# Estimates from a network trained on simulations for possibly hypothetical materials

Q: What does ML-r²SCAN give for the (101) face of tetragonal Al<sub>2</sub>FeTa (space group I4/mmm, No. 139)?
A: The work function φ is 4.3 eV.

Q: What does ML-r2SCAN+U+rVV10 give for Cs6Mn3Cl14 (space group P3)?
A: The bulk modulus B is 14 GPa.

Task: estimate the ML-r²SCAN result for Ba2Zn3Sc2SiO10 (space group R3m).
Answer: clamped-ion permittivity ε<sub>∞</sub> computed with the r2SCAN functional 3.8

Q: What does ML-r2SCAN+rVV10 give for tetragonal Pd<sub>2</sub>Bi<sub>2</sub>O<sub>2</sub>Te (space group I4mm, No. 107)?
A: The bulk modulus B is 91 GPa.

Q: What does ML-PBEsol + SOC give for triclinic Ru<sub>5</sub>CrV<sub>4</sub> (space group P-1, No. 2)?
A: The room-temperature resistivity is 59 uOhm cm.

Q: What does ML-r2SCANh give for monoclinic W<sub>4</sub>Sr<sub>7</sub>O<sub>19</sub> (space group C2/m, No. 12)?
A: The estimated energy band gap is 4.0 eV.

Task: estimate the ML-r2SCAN with HSE06's shift result for a-HfAlO<sub>x</sub>N<sub>y</sub> (Hf:Al = 82:18, O:N = 42:58) (remark: a learned potential made the glass; this method failed a lab check).
Answer: estimated band gap energy by the Tauc method 3.2 eV

Q: What does ML-HSE06 + SOC give for Zn0.375Cd0.625Se/In0.125Al0.75Ga0.125P0.8125Sb0.1875 on GaAs(001) (remark: this method failed a lab check)?
A: The hole barrier from Zn<sub>0.375</sub>Cd<sub>0.625</sub>Se into In<sub>0.125</sub>Al<sub>0.75</sub>Ga<sub>0.125</sub>P<sub>0.8125</sub>Sb<sub>0.1875</sub> is -0.4 eV.

Q: What does ML-r²SCAN give for orthorhombic lanthanum dicyanamide (space group Cmcm, No. 63)?
A: The ε<sub>∞</sub> is 3.0.

Task: estimate the ML-r2SCAN+rVV10 result for a-Si–B–C (32 at.% Si, 54 at.% B and 14 at.% C, ρ = 2.464 g/cm³) (remark: a learned potential made the glass).
Answer: energy of formation 0.3 eV/atom

Q: What does ML-r2SCAN with HSE06 band edges give for MgEr on Ga2AsSb(001) (remark: this method failed a lab check; 4f levels left out)?
A: The electron Schottky barrier is -0.2 eV.

Q: What does ML-r2SCAN+rVV10 give for the (021) face of orthorhombic InSe<sub>2</sub> (space group Cmcm, No. 63)?
A: The work function φ is 5.7 eV.

Task: estimate the ML-r²SCAN result for LuPdGaZn (space group F-43m).
Answer: bulk modulus B 109 GPa

Task: estimate the ML-r²SCAN result for a-Si<sub>0.67</sub>Al<sub>0.28</sub>Sr<sub>0.05</sub>O<sub>1.81</sub> (remark: a learned potential made the glass).
Answer: estimated band gap including tail states 4.7 eV

Task: estimate the ML-r²SCAN result for orthorhombic RuCs<sub>3</sub>H<sub>7</sub> (space group Fmm2, No. 42).
Answer: formation energy from the elements -0.3 eV/atom

Q: What does ML-r²SCAN give for a neutral Ni-site vacancy (V<sub>Ni</sub>) in tetragonal Ni<sub>5</sub>GeB<sub>2</sub> (space group I4/mcm, No. 140) (Ni-rich conditions)?
A: The defect formation energy is 0.9 eV.